Compound; Space group; System; Method; Remark; Energy of defect formation with the Fermi level at the gap centre [eV]
ULi2K2S4; C2/m, #12; Li_{S} center, optimal growth conditions for forming the defect; ML-r2SCAN+rVV10 with HSE06 band edges; further charges may be stable; 1.55
Ag2HgSnTe3S; Cm; F on S's site, in the growth that favours it most; ML-r2SCAN+rVV10 with HSE06 band edges; further charges may be stable; 1.13
Ba3Sb2P4; P21/c; Er on Sb's site, in the growth that favours it most; ML-r2SCAN+rVV10 with HSE06 band edges; further charges may be stable; 1.73
BaSm2CuO5; P4/mbm; Ni substituting for Sm, at the chemical potential limit most favorable to the defect; ML-r2SCAN with HSE06 band edges; further charges may be stable; 1.34